- La2Zn6Th2O6S7(11-21) surface (P3m1, #156): ML-DFT (r2SCAN) surface formation energy 0.75 J/m^2
- Mg2SiC2(101) surface (P42/nmc, #137): ML-r2SCAN+rVV10 surface formation energy 1.57 J/m^2
- Lu2PtN2(110) surface (I4/mmm, #139): ML-DFT (PBEsol) surface formation energy 1.31 J/m^2
- NaMn4Bi3Te4Se2(001) surface (Amm2, #38): ML-DFT (r2SCAN) surface formation energy 0.21 J/m^2
- Sc4TeBa2(131) surface (Cmcm, #63): ML-r2SCAN+rVV10 surface formation energy 0.70 J/m^2
- Ni3WO6(100) surface (P21/c, #14): ML-DFT (r2SCAN) surface formation energy 1.09 J/m^2
- Ni2CoMg3(010) surface (Cmmm, #65): ML-DFT (r2SCAN) surface formation energy 1.46 J/m^2
- MgTi(BO3)2 (R-3), (10-14) surface: ML-DFT (r2SCAN) surface formation energy 0.87 J/m^2